Estimated by a model fitted to DFT

We ran ML-estimated DFT-HSE06 on Y_{Hf}-Li_{Hf} in monoclinic hafnia and found that its binding energy (positive if they attract) (Fermi level at the host's own trapped hole's level) is 0.83 eV.
When S on N's site next to interstitial Li in wurtzite AlN (P63mc) is calculated with ML-estimated DFT-HSE06, the binding energy (positive if they attract) (Fermi level at the conduction band's bottom) is 0.97 eV.
When Mo on Ga's site next to Ti on Ga's site in beta-Ga2O3 (C2/m) is calculated with estimated DFT-HSE06, the binding energy (positive if they attract) (Fermi level at mid-gap) is -0.32 eV.
We ran ML-DFT-HSE06 on Ni_{i}-Mg_{C} in 4H-silicon carbide and found that its binding energy (positive if they attract) (between neutral defects) is 1.82 eV.
When Mo_{Zr}-C_{O} in monoclinic zirconium dioxide (P2_1/c) is calculated with ML-DFT-HSE06, the binding energy (positive if they attract) (C_O(-2) + Mo_Zr(-1) → C_O–Mo_Zr(-3)) is -0.15 eV.
When Ba_{Si}-As_{Si} in diamond cubic silicon is calculated with estimated DFT-HSE06, the binding energy (positive if they attract) (As_Si(+1) + Ba_Si(-1) → As_Si–Ba_Si(0)) is 1.22 eV.
When Y_{Al}-Mo_{Al} in theta-aluminum oxide is calculated with ML-predicted DFT-HSE06, the binding energy (positive if they attract) (Mo_Al(+1) + Y_Al(0) → Mo_Al–Y_Al(+1)) is 0.1 eV.
We ran surrogate DFT-HSE06 on La on Ga's site next to a vacancy of As in zinc-blende GaAs (F-43m) and found that its binding energy (positive if they attract) (between neutral defects) is 1.18 eV.
When C on Y's site next to Ge on Y's site in cubic Y2O3 (Ia-3) is calculated with ML-DFT-HSE06, the binding energy (positive if they attract) (C_Y(+2) + Ge_Y(+1) → C_Y–Ge_Y(+3)) is 0.83 eV.
When Be_{i}-N_{O} in quartz (silica) (P3_221) is calculated with ML-DFT-HSE06, the binding energy (positive if they attract) (N_O(-1) + Be_i(+2) → N_O–Be_i(+1)) is 4.05 eV.
When Zn_{Zr}-Na_{Hf} in HfZrO4 (HZO) (Pc) (long-range-ordered alloy) is calculated with surrogate DFT-HSE06, the binding energy (positive if they attract) (Na_Hf(0) + Zn_Zr(0) → Na_Hf–Zn_Zr(0)) is 1.28 eV.
When Te_{N}-Fe_{Ga} in wurtzite gallium nitride (P6_3mc) is calculated with surrogate DFT-HSE06, the binding energy (positive if they attract) (Fe_Ga(-1) + Te_N(+1) → Fe_Ga–Te_N(0)) is 1.11 eV.
We ran ML-predicted DFT-HSE06 on Na_{Si}-Cu_{Hf} in zircon-type hafnium silicate and found that its binding energy (positive if they attract) (between neutral defects) is 2.7 eV.
We ran ML-DFT-HSE06 on v_{Sn}-La_{Sn} in alpha-tin monoxide and found that its binding energy (positive if they attract) (La_Sn(+1) + v_Sn(-2) → La_Sn–v_Sn(-1)) is 1.12 eV.
When O_{i}-v_{W} in 2H-tungsten disulfide is calculated with estimated DFT-HSE06, the binding energy (positive if they attract) (Fermi level at mid-gap) is 1.13 eV.
When Cu on Ge's site next to interstitial Fe in rutile GeO2 (P42/mnm) is calculated with estimated DFT-HSE06, the binding energy (positive if they attract) (Fermi level at the conduction band's bottom) is 1.83 eV.